Estimates, from a fitted model

compound | ML-estimated thermal conductivity [W/(m K)]
H2ZrSO6 | 2.8
SiSe3Ag2 | 0.22
PtAsSe3 | 2.6
Bi2In2Er2Si6O21 | 2.0
Bi2Hf | 11
Cu1.85Cd1.06Ge0.051Sn0.969S4.07 [I-4] | 3.2
AgRbBr2 | 0.51
CrOF | 8
Cs2Se | 0.78
SrLa3NbCO10 | 1.0
ordered K0.5Li1.5Se | 3.3
NbSe6Te7Tl3 | 0.47
NaNi0.198Cu0.002Al0.3Co0.5O2 | 4.3
CeIn12Rh4 | 10
CeGe4Sb12 | 2.0
BiAgO2 [Fm-3m] | 1.6